Estimated by a model fitted to DFT

zinc-blende BAs, substitutional Be on the B sublattice diffusing with a B vacancy, q = -2 | ML-predicted r2SCAN | diffusion barrier: 3.27 eV
zinc-blende GaAs, Ca_Ga-Zn_Ga pair | surrogate HSE06 | binding energy for all-neutral constituents: 0 eV
monoclinic HfO2, Hf_i-K_i pair | ML-estimated HSE06 (remark: shallow levels aren't counted) | transition level below conduction band (-1/-2): 0.05 eV
WS2, Hf_i with charge +2, bulk 2H | surrogate HSE06 | long-range migration barrier: 1.52 eV